Surrogate-model predictions

α-aluminum(III) oxide, Sn–F complex (Sn$_{Al}$–F$_{O}$) by ML-estimated HSE06 -> E$_{bind}$ (Fermi energy at the valence band edge, positive if bound) -0.59 eV
wurtzite gallium mononitride, S–F complex (S$_{N}$–F$_{N}$) by ML-estimated HSE06 -> E$_{bind}$ ((F$_{N}$–S$_{N}$)$^{•••}$ formed from F$_{N}^{••}$ + S$_{N}^{•}$, positive if bound) -0.79 eV
h-BN [P63/mmc], vacancy of N next to interstitial Co by surrogate HSE06 -> E$_{bind}$ ((v$_{N}$–Co$_{i}$)$^{••}$ formed from v$_{N}^{•}$ + Co$_{i}^{•}$, positive if bound) 0.27 eV
HfO$_2$ (hafnium(IV) oxide) [P2$_1$/c], diffusion of interstitial B, monoclinic, q=-1 by ML-estimated r2SCAN -> migration barrier 1.73 eV
monoclinic zirconium(IV) oxide, F–W complex (F$_{i}$–W$_{Zr}$) by estimated HSE06 (remark: shallow levels aren't counted) -> trap depth E$_c$ − E$_t$ (2-/-) 0.28 eV
TiO$_2$ (titanium(IV) oxide) [P4$_2$/mnm], diffusion of interstitial Ta, rutile, q=+2 by estimated HSE06 -> migration barrier 1.99 eV
diamond-cubic germanium, Sn–Mn complex (Sn$_{Ge}$–Mn$_{Ge}$) by ML-estimated HSE06 -> E$_{bind}$ ((Mn$_{Ge}$–Sn$_{Ge}$)′ formed from Mn$_{Ge}$′ + Sn$_{Ge}^{×}$, positive if bound) 0.06 eV
zinc-blende gallium monophosphide [F$\bar{4}$3m], Lu–In complex (Lu$_{Ga}$–In$_{Ga}$) by ML-predicted HSE06 -> E$_{bind}$ (Fermi energy at the conduction band edge, positive if bound) -0.01 eV
4H-carborundum, vacancy–In complex (v$_{Si}$–In$_{Si}$) by ML-estimated HSE06 -> E$_{bind}$ ((In$_{Si}$–v$_{Si}$)′′′ formed from In$_{Si}$′ + v$_{Si}$′′, positive if bound) -0.57 eV
alpha-quartz germanium(IV) oxide [P3$_1$21], Mn–Fe complex (Mn$_{i}$–Fe$_{i}$) by surrogate HSE06 (remark: shallow levels aren't counted) -> trap level E$_t$ − E$_v$ (0/+) 4.41 eV
wurtzite AlN [P63mc], C on N's site next to interstitial N by ML-predicted HSE06 -> E$_{bind}$ ((C$_{N}$–N$_{i}$)$^{•••}$ formed from C$_{N}^{•}$ + N$_{i}^{••}$, positive if bound) 3.07 eV
cubic yttrium sesquioxide, Ta–Cu complex (Ta$_{Y}$–Cu$_{Y}$) by ML-predicted HSE06 -> E$_{bind}$ ((Cu$_{Y}$–Ta$_{Y}$)$^{•••}$ formed from Cu$_{Y}^{•}$ + Ta$_{Y}^{••}$, positive if bound) 0.07 eV